Machine-learning estimates, not calculations

surrogate hybrid DFT (HSE06) gives Fe migration by the interstitial mechanism in In2O3 in Ia-3 (bixbyite, charge +4) a migration barrier of 1.15 eV.
surrogate hybrid DFT (HSE06) gives the complex formed by an interstitial Be atom and an O interstitial in monoclinic HZO in Pc (modeled as an ordered alloy) a binding energy Eb (> 0 is attractive) for Be_{i}^{0} + O_{i}^{-2} -> (Be_{i}-O_{i})^{-2} of 0.49 eV.
surrogate hybrid DFT (HSE06) predicts that the complex formed by the Si vacancy and an interstitial Na atom in alpha-quartz silicon dioxide has a binding energy Eb (> 0 is attractive) for V_{Si}^{-3} + Na_{i}^{+1} -> (V_{Si}-Na_{i})^{-2} of 4.91 eV.
surrogate DFT (r2SCAN) predicts that diffusion of interstitial F in orthorhombic disilicon dinitride oxide (charge state +1) has a migration barrier of 1.28 eV.
ML-predicted hybrid DFT (HSE06) predicts that Cu on Ga's site next to Ti on Ga's site in zinc-blende GaAs in F-43m has a binding energy Eb (> 0 is attractive) for neutral pair from neutral constituents of 0.88 eV.
ML-estimated hybrid DFT (HSE06) predicts that the complex formed by Zn substituting for Si and an interstitial H atom in 4H-silicon carbide has a binding energy Eb (> 0 is attractive) for Zn_{Si}^{-1} + H_{i}^{+1} -> (Zn_{Si}-H_{i})^{0} of 1.68 eV.
ML-hybrid DFT (HSE06) gives Te on Ge's site next to interstitial Mn in diamond-cubic Ge in Fd-3m (remark: shallow levels aren't counted) a trap depth Ec − Et (+2/+1) of 0.32 eV.
ML-hybrid DFT (HSE06) predicts that diffusion of interstitial C in bixbyite scandia (charge state +2) has a migration barrier of 1.81 eV.
estimated hybrid DFT (HSE06) predicts that Al on Hf's site next to Fe on Hf's site in HfO2 in Pca21 (remark: shallow levels aren't counted) has a trap level Et − Ev (+1/0) of 0.84 eV.
ML-estimated hybrid DFT (HSE06) predicts that the complex formed by Ga substituting for As and Mo substituting for Al in zinc-blende aluminum arsenide in F-43m (remark: shallow levels aren't counted) has a trap level Et − Ev (0/-1) of 1.26 eV.
ML-estimated hybrid DFT (HSE06) gives the complex formed by Cl substituting for N and Ta substituting for Ga in wurtzite gallium(III) nitride a binding energy Eb (> 0 is attractive) for neutral pair from neutral constituents of 0.67 eV.
surrogate DFT (r2SCAN) gives vacancy-mediated Hf diffusion on the Cd sublattice in zinc-blende cadmium telluride (charge state 0) a migration barrier of 1.3 eV.
ML-estimated hybrid DFT (HSE06) gives S on N's site next to Zn on B's site in h-BN in P63/mmc (remark: shallow levels aren't counted) a trap level Et − Ev (+1/0) of 0.74 eV.
ML-hybrid DFT (HSE06) gives the complex formed by Ti substituting for Y and an interstitial Cu atom in bixbyite yttria (remark: shallow levels aren't counted) a trap level Et − Ev (0/-1) of 5 eV.
ML-predicted hybrid DFT (HSE06) gives the complex formed by an interstitial Co atom and an interstitial Fe atom in diamond cubic silicon a binding energy Eb (> 0 is attractive) for Co_{i}^{+1} + Fe_{i}^{+1} -> (Co_{i}-Fe_{i})^{+2} of -0.18 eV.
surrogate hybrid DFT (HSE06) predicts that the complex formed by Ge substituting for In and Y substituting for In in CuAu-I ordered InGaAs2 in P-4m2 (modeled as an ordered alloy) has a binding energy Eb (> 0 is attractive) for Fermi level in the middle of the gap of 0.02 eV.